crystal  symmetry  method  result
zinc-blende aluminum antimonide  -  ML-r2SCAN, quasi-harmonic to first order  r2SCAN-calculated average linear thermal expansivity at T = 300 K 4.7 ×10⁻⁶ K⁻¹
Mn2GaI7  P-1, #2  ML-r2SCAN+rVV10, quasi-harmonic to first order  r2SCAN-calculated average linear thermal expansivity at T = 300 K 24.0 ×10⁻⁶ K⁻¹
cadmium peroxide  Pa-3, #205  ML-r2SCAN meta-GGA  orientation-averaged linear expansion coefficient α(300 K) 8.4 ×10⁻⁶ K⁻¹
MgSeO4·3H2O  P2_13, #198  ML-r2SCAN meta-GGA  orientation-averaged linear expansion coefficient α(300 K) 18.5 ×10⁻⁶ K⁻¹
IrGe  Pnma, #62  ML-r2SCAN meta-GGA  orientation-averaged linear expansion coefficient α(300 K) 8.8 ×10⁻⁶ K⁻¹
Sr5Ge3  P6_3/mcm, #193  ML-r2SCAN+rVV10, quasi-harmonic to first order  r2SCAN-calculated average linear thermal expansivity at T = 300 K 15.8 ×10⁻⁶ K⁻¹
Rb2AmTe3O12  R-3m  ML-r2SCAN, quasi-harmonic to first order  r2SCAN-calculated average linear thermal expansivity at T = 300 K 8.6 ×10⁻⁶ K⁻¹
Nb3B2  P4/mbm  ML-r2SCAN, quasi-harmonic to first order  r2SCAN-calculated average linear thermal expansivity at T = 300 K 5.2 ×10⁻⁶ K⁻¹
Li3V2F4  P3m1, #156  ML-r2SCAN, quasi-harmonic to first order  r2SCAN-calculated average linear thermal expansivity at T = 300 K 23.7 ×10⁻⁶ K⁻¹
WIrBe  Ima2, #46  ML-r2SCAN, quasi-harmonic to first order  r2SCAN-calculated average linear thermal expansivity at T = 300 K 6.1 ×10⁻⁶ K⁻¹
MnAl2Au  P6_3/mmc, #194  ML-r2SCAN, quasi-harmonic to first order  r2SCAN-calculated average linear thermal expansivity at T = 300 K 14.0 ×10⁻⁶ K⁻¹
Au2SiS3  Fmm2  ML-r2SCAN+rVV10  orientation-averaged linear expansion coefficient α(300 K) 10.3 ×10⁻⁶ K⁻¹
La3NbO7  C222_1, #20  ML-r2SCAN, quasi-harmonic to first order  r2SCAN-calculated average linear thermal expansivity at T = 300 K 5.9 ×10⁻⁶ K⁻¹
Ca3Y5Ni2Ge7  Cm  ML-r2SCAN, quasi-harmonic to first order  r2SCAN-calculated average linear thermal expansivity at T = 300 K 12.8 ×10⁻⁶ K⁻¹
xenon difluoride  I4/mmm, #139  ML-r2SCAN+rVV10  orientation-averaged linear expansion coefficient α(300 K) 31.0 ×10⁻⁶ K⁻¹
NiLa3  Pm-3m, #221  ML-r2SCAN meta-GGA  orientation-averaged linear expansion coefficient α(300 K) 11.1 ×10⁻⁶ K⁻¹
Sc2GeN  Cmcm, #63  ML-r2SCAN, quasi-harmonic to first order  r2SCAN-calculated average linear thermal expansivity at T = 300 K 9.7 ×10⁻⁶ K⁻¹
Fe6Pd2N  Fm-3m, #225  ML-r2SCAN, quasi-harmonic to first order  r2SCAN-calculated average linear thermal expansivity at T = 300 K 12.1 ×10⁻⁶ K⁻¹
YAl7N8  Cm, #8  ML-r2SCAN meta-GGA  orientation-averaged linear expansion coefficient α(300 K) 3.5 ×10⁻⁶ K⁻¹
Ni3P2O8  Cmce  ML-r2SCAN+U  orientation-averaged linear expansion coefficient α(300 K) 7.2 ×10⁻⁶ K⁻¹
CaBeSi2Sb4  I-4, #82  ML-r2SCAN+rVV10  orientation-averaged linear expansion coefficient α(300 K) 7.8 ×10⁻⁶ K⁻¹
Y2Te2O7  P2/c, #13  ML-r2SCAN meta-GGA  orientation-averaged linear expansion coefficient α(300 K) 8.8 ×10⁻⁶ K⁻¹
Sr2AlInO6  Amm2, #38  ML-r2SCAN, quasi-harmonic to first order  r2SCAN-calculated average linear thermal expansivity at T = 300 K 9.5 ×10⁻⁶ K⁻¹
ditantalum silicide  I4/mcm, #140  ML-r2SCAN, quasi-harmonic to first order  r2SCAN-calculated average linear thermal expansivity at T = 300 K 5.5 ×10⁻⁶ K⁻¹